Machine-learning estimates, not calculations

hexagonal Tc(10-11) on a rhombohedral Ga$_2$O$_3$(10-11) substrate; surrogate r²SCAN+rVV10 (remark: this method failed a lab check: work of separation); interface separation energy 2.69 J/m²
cubic NdB$_6$(111) on a trigonal ZrSe$_2$(0001) substrate; surrogate r²SCAN+rVV10 (remark: this method failed a lab check: work of separation); interface separation energy 0.47 J/m²
t-HfO$_2$(001) on a rhombohedral NaHF$_2$(01-12) substrate; surrogate r²SCAN+rVV10; interface separation energy 0.72 J/m²
CuAu-type NbIr(110) on a trigonal Er$_2$O$_2$Se(0001) substrate; surrogate r²SCAN+rVV10 (remark: this method failed a lab check: work of separation); interface separation energy 2.11 J/m²
cubic Co$_2$MnGa(110) on a body-centered cubic W(110) substrate; surrogate r²SCAN+rVV10; interface separation energy 5.19 J/m²
Fm-3m Co(111) on Fm-3m Ni(100); surrogate r²SCAN+rVV10; interface separation energy 4.37 J/m²
Fddd TiGe2(111) on Pbam PbZrO3(100); surrogate r²SCAN+rVV10 (remark: this method failed a lab check: work of separation); interface separation energy 0.82 J/m²
cubic NiAl(111) on a cubic Nb$_3$Al$_2$C(110) substrate; surrogate r²SCAN+rVV10; interface separation energy 4 J/m²
delafossite PtCoO$_2$(01-12) on a tetragonal TlInSe$_2$(211) substrate; surrogate r²SCAN+rVV10 (remark: this method failed a lab check: work of separation); interface separation energy 0.98 J/m²
hexagonal Ta$_4$AlC$_3$(0001) on a cubic ZrRh$_3$(100) substrate; surrogate r²SCAN+rVV10; interface separation energy 5.92 J/m²
Ru(0001)–CoSi$_2$(111) interface; surrogate r²SCAN+rVV10 (remark: this method has passed no lab check, and failed one on pairs that react); work of interfacial separation per unit area 4.6 J/m²
rhombohedral LaSb$_5$O$_{12}$(10-14) on a pyrochlore Gd$_2$Ti$_2$O$_7$(110) substrate; surrogate r²SCAN+rVV10; interface separation energy 1.06 J/m²
tetragonal Nb$_4$N$_5$(100) on a tetragonal AgYTe$_2$(101) substrate; surrogate r²SCAN+rVV10 (remark: this method failed a lab check: work of separation); interface separation energy 1.45 J/m²
cubic MgAg(111) on a cubic CuBr(111)A substrate; surrogate r²SCAN+rVV10 (remark: this method failed a lab check: work of separation); interface separation energy 1.32 J/m²
tetragonal Zr$_3$GeO$_8$(001) on a tetragonal Ag$_2$BaGeS$_4$(001) substrate; surrogate r²SCAN+rVV10; interface separation energy 0.56 J/m²
cubic TiIr$_3$(100) on a tetragonal HgCdTe$_2$(100) [zincblende (110)] substrate; surrogate r²SCAN+rVV10 (remark: this method failed a lab check: work of separation); interface separation energy 2.58 J/m²
cubic CoAl(110) on a rhombohedral BiFeO$_3$(11-20) substrate; surrogate r²SCAN+rVV10 (remark: this method failed a lab check: work of separation); interface separation energy 2.55 J/m²
cubic VH$_2$(111) on a cubic Si(100) substrate; surrogate r²SCAN+rVV10 (remark: this method failed a lab check: work of separation); interface separation energy 1.55 J/m²
Cmcm ZrSi(010) on R-3m RbNdS2(10-11); surrogate r²SCAN+rVV10 (remark: this method failed a lab check: work of separation); interface separation energy 0.38 J/m²
Fm-3m Ir(111) on I-42d CuBSe2(103); surrogate r²SCAN+rVV10 (remark: this method failed a lab check: work of separation); interface separation energy 1.76 J/m²
orthorhombic FeAl$_3$Si$_2$(110) on a cubic Ir(111) substrate; surrogate r²SCAN+rVV10; interface separation energy 4.54 J/m²
cubic YB$_{12}$(100) on an orthorhombic ZnGeN$_2$(010) substrate; surrogate r²SCAN+rVV10 (remark: this method failed a lab check: work of separation); interface separation energy 3.52 J/m²
hexagonal AlB$_2$(10-12) on a tetragonal Ba$_2$PbO$_4$(001) substrate; surrogate r²SCAN+rVV10 (remark: this method failed a lab check: work of separation); interface separation energy 2.47 J/m²
Nb(110)–rock salt-type TaN(001) interface; surrogate r²SCAN+rVV10 (remark: this method has passed no lab check, and failed one on pairs that react); work of interfacial separation per unit area 3.28 J/m²